Surrogate-model predictions

| crystal | functional | remark | work of separation [J/m²] |
|---|---|---|---|
| CsCl-type ThTe (110) on delafossite PtCoO2 (0001) | surrogate r2SCAN+rVV10 | - | 4.81 |
| P6/mmm HfB2(11-20) on Fm-3m La(111) | surrogate r2SCAN+rVV10 | - | 3.39 |
| Pm-3m YPd3(111) on Pm-3m Mg3NF3(100) | surrogate r2SCAN+rVV10 | this method failed a lab check: work of separation | 1.25 |
| ε-Cu15Si4 (100) on tetragonal HfH2 (112) | surrogate r2SCAN+rVV10 | - | 2.63 |
| tetragonal Ba2TiSi2O8 (100) on hexagonal Na3P (10-10) | surrogate r2SCAN+rVV10 | - | 0.96 |
| cubic LaSn3 (100) on fcc Ag (111) | surrogate r2SCAN+rVV10 | - | 1.63 |
| cubic BaNbO3 (110) on matlockite-type PbBrF (001) | surrogate r2SCAN+rVV10 | this method failed a lab check: work of separation | 0.47 |
| Ir (001) on top of Y2Si2O7 (111) (thortveitite structure) | surrogate r2SCAN+rVV10 | this method failed a lab check: a work of adhesion's change between two substrates | 1.32 |
| tetragonal CuAl2 (211) on fcc Pd (111) | surrogate r2SCAN+rVV10 | - | 4.45 |
| Cu(111) on VSi2(11−21) (C40 structure) | surrogate r2SCAN+rVV10 | this method has passed no lab check, and failed one on pairs that react | 3.2 |
| rhombohedral Ti2O3 (0001) on orthorhombic Si2N2O (010) | surrogate r2SCAN+rVV10 | this method failed a lab check: work of separation | 2.86 |
| cubic NiAl (110) on orthorhombic HfSi2 (010) | surrogate r2SCAN+rVV10 | - | 3.3 |
| kagome CoSn (10-10) on tetragonal GeO2 (100) | surrogate r2SCAN+rVV10 | this method failed a lab check: work of separation | 1.1 |
| L21 Co2FeAl (111) on monoclinic NbSe3 (10-1) | surrogate r2SCAN+rVV10 | - | 1.79 |
| fcc Co (110) on tetragonal TiGa3 (001) | surrogate r2SCAN+rVV10 | - | 4.22 |
| tetragonal V3B2 (201) on hexagonal MgB2 (10-10) | surrogate r2SCAN+rVV10 | - | 5.08 |
| fcc Ni (111) on orthorhombic Ag3PS4 (100) | surrogate r2SCAN+rVV10 | this method failed a lab check: work of separation | 2.04 |
| Pnma IrSi(010) on R-3m RbSmO2(0001) | surrogate r2SCAN+rVV10 | this method failed a lab check: work of separation | 0.53 |
| P63/mmc Er(0001) on Pm-3m TbMg(110) | surrogate r2SCAN+rVV10 | - | 2.1 |
| Pnma Ba3GeO(010) on I41/amd TiO2(112) | surrogate r2SCAN+rVV10 | - | 1 |
| β′-TaRu (101) on monoclinic Bi2O3 (10-1) | surrogate r2SCAN+rVV10 | this method failed a lab check: work of separation | 1.95 |
| bcc Cr (100) on C15 ScNi2 (111) | surrogate r2SCAN+rVV10 | - | 3.83 |
| orthorhombic Sr2PdO3 (001) on rhombohedral RbSmO2 (10-11) | surrogate r2SCAN+rVV10 | - | 0.48 |
| Fm-3m Ag(111) on Fd-3m NdPt2(110) | surrogate r2SCAN+rVV10 | - | 2.33 |
| orthorhombic SrZnO2 (001) on rhombohedral BaNiF6 (11-20) | surrogate r2SCAN+rVV10 | - | 1.57 |
| C15 NdPt2 (111) on cubic TiIr3 (111) | surrogate r2SCAN+rVV10 | - | 4.05 |
| C49 ZrSi2 (010) on cubic LaRu2 (100) | surrogate r2SCAN+rVV10 | - | 4.86 |
| Pm-3m MgAu(110) on C2/c Cu6Sn5(001) | surrogate r2SCAN+rVV10 | - | 1.74 |
| fcc Ag (100) on orthorhombic BaZnF4 (010) | surrogate r2SCAN+rVV10 | this method failed a lab check: work of separation | 0.46 |
| tetragonal ZrH2 (101) on tetragonal SmSF (001) | surrogate r2SCAN+rVV10 | this method failed a lab check: work of separation | 1.37 |
| monoclinic Pt6Si5 (001) on hexagonal Be (10-10) | surrogate r2SCAN+rVV10 | - | 3.49 |
| rhombohedral NiS (02-21) on β-PbF2 (110) | surrogate r2SCAN+rVV10 | this method failed a lab check: work of separation | 0.36 |